Estimates, from a fitted model

Columns: ML-estimated bulk modulus B [gigapascals]; ML-estimated highest phonon frequency [cm⁻¹]; ML-estimated energy of formation [eV/atom]; ML-estimated Young's modulus [GPa]; ML-estimated mean atomic volume [Å³]
Ce$_{0.8}$Y$_{0.2}$ (P6$_{3}$/mmc, No. 194): 23.5, 175, -0.07, 36, 33.5
HoPdCo3Si: 161, 378, -0.55, 200, 14.35
In$_{0.6}$Al$_{0.4}$Mn: 78, 299, -0.10, 130, 16.46
Rb8Cr2CoO11: 30.4, 867, -1.86, 32, 19.95
Ta2AgC: 207, 655, -0.30, 200, 14.54
Ba$_{0.56}$Nd$_{0.44}$CoO$_{2.833}$: 138, 628, -2.29, 180, 11.99
Ba4 O12 Sb3 Ta1: 85, 780, -2.58, 110, 15.94
Mo1 Na1 O6 Si2 (C2/c, No. 15): 117, 1039, -2.70, 150, 11.13